Surrogate-model predictions

P-6m2 WN(0001) on Pnma LaInO3(110) by ML-predicted r²SCAN+rVV10 (remark: this method failed a lab check: work of separation) → work of separation W_sep 2.86 J/m2
I4/mmm Ba4As2O(001) on P4/nmm WO3(001) by ML-predicted r²SCAN+rVV10 → work of separation W_sep 1.25 J/m2
SiTe2(0001) (P-3m1) on CaF2(111) (Fm-3m) by ML-predicted r²SCAN+rVV10 (remark: this method failed a lab check: work of separation) → work of separation W_sep 0.25 J/m2
HfMo2(111) (Fd-3m) on PtCoO2(0001) (R-3m) by ML-predicted r²SCAN+rVV10 → work of separation W_sep 6.97 J/m2
Fm-3m Rb2PtCl6(100) on I4/mmm Sr4As2O(001) by ML-predicted r²SCAN+rVV10 → work of separation W_sep 0.32 J/m2
Sn(100) (I4_1/amd) on Ni3Si(110) (Pm-3m) by ML-predicted r²SCAN+rVV10 → work of separation W_sep 3.29 J/m2
I4/mmm In(110) on P63/m Nb3S4(10-10) by ML-predicted r²SCAN+rVV10 → work of separation W_sep 1.47 J/m2
TiIr3(111) (Pm-3m) on Pt(100) (Fm-3m) by ML-predicted r²SCAN+rVV10 → work of separation W_sep 4.93 J/m2
PtGe2(110) (Pnnm) on TlBiS2(10-14) (R-3m) by ML-predicted r²SCAN+rVV10 (remark: this method failed a lab check: work of separation) → work of separation W_sep 0.75 J/m2
TaSe3(10-2) (P2_1/m) on TaS3(10-2) (P2_1/m) by ML-predicted r²SCAN+rVV10 → work of separation W_sep 0.37 J/m2
AlInAs2(100) (P-4m2) [zincblende (110)] on LaCuOSe(102) (P4/nmm) by ML-predicted r²SCAN+rVV10 → work of separation W_sep 0.98 J/m2
P6/mmm HfB2(11-20) on Pm-3m CuAu3(100) by ML-predicted r²SCAN+rVV10 → work of separation W_sep 3.62 J/m2
SrTl(100) (Pm-3m) on LuMg(100) (Pm-3m) by ML-predicted r²SCAN+rVV10 → work of separation W_sep 2.26 J/m2
Co(100) (Fm-3m) on Pd2Ge(11-21) (P-62m) by ML-predicted r²SCAN+rVV10 → work of separation W_sep 3.46 J/m2
InTe(100) (Fm-3m) on GaP(100) (F-43m) by ML-predicted r²SCAN+rVV10 (remark: this method failed a lab check: work of separation) → work of separation W_sep 0.95 J/m2
YZn(100) (Pm-3m) on TiSi(210) (Pnma) by ML-predicted r²SCAN+rVV10 → work of separation W_sep 2.58 J/m2
Pd3Sn(100) (Pm-3m) on Hf2Si(211) (I4/mcm) by ML-predicted r²SCAN+rVV10 → work of separation W_sep 4.33 J/m2
TaAs2(10-1) (C2/m) on PdGa(111) (P2_13) by ML-predicted r²SCAN+rVV10 → work of separation W_sep 2.02 J/m2
Ni2Si(101) (Pnma) on Au2O3(110) (Fdd2) by ML-predicted r²SCAN+rVV10 (remark: this method failed a lab check: work of separation) → work of separation W_sep 4.65 J/m2
Ir(111) (Fm-3m) on NdPt2(110) (Fd-3m) by ML-predicted r²SCAN+rVV10 → work of separation W_sep 3.8 J/m2
PdCoO2(01-12) (R-3m) on Pt6Si5(001) (P2_1/m) by ML-predicted r²SCAN+rVV10 → work of separation W_sep 2.85 J/m2
CoSi2(111) (Fm-3m) on SeO2(100) (P4_2/mbc) by ML-predicted r²SCAN+rVV10 (remark: this method failed a lab check: work of separation) → work of separation W_sep 0.86 J/m2
Fd-3m ScNi2(111) on Pm-3m FeNi3(100) by ML-predicted r²SCAN+rVV10 → work of separation W_sep 4.47 J/m2
RhSi(111) (P2_13) on PtIn2(111) (Fm-3m) by ML-predicted r²SCAN+rVV10 → work of separation W_sep 2.31 J/m2
NbAs(001) (I4_1md) on ScAl3C3(10-12) (P6_3/mmc) by ML-predicted r²SCAN+rVV10 (remark: this method failed a lab check: work of separation) → work of separation W_sep 3.9 J/m2
Mo(110) (Im-3m) on NbGa3(101) (I4/mmm) by ML-predicted r²SCAN+rVV10 → work of separation W_sep 3.96 J/m2
YB2(10-11) (P6/mmm) on Pd(110) (Fm-3m) by ML-predicted r²SCAN+rVV10 → work of separation W_sep 4 J/m2
AlB2(0001) (P6/mmm) on Ga2O3(10-11) (R-3c) by ML-predicted r²SCAN+rVV10 (remark: this method failed a lab check: work of separation) → work of separation W_sep 2.56 J/m2
NiF2(100) (P4_2/mnm) on SrMg2N2(0001) (P-3m1) by ML-predicted r²SCAN+rVV10 → work of separation W_sep 1.02 J/m2
Pb2O3(100) (P2_1/c) on Sr2Nb2O7(010) (Cmc2_1) by ML-predicted r²SCAN+rVV10 → work of separation W_sep 0.96 J/m2
Fm-3m LaS(100) on R-3m NaHF2(01-12) by ML-predicted r²SCAN+rVV10 (remark: this method failed a lab check: work of separation) → work of separation W_sep 0.57 J/m2
TaMoN(001) (P4/nmm) on Ir3Si4(100) (Pnma) by ML-predicted r²SCAN+rVV10 → work of separation W_sep 2.07 J/m2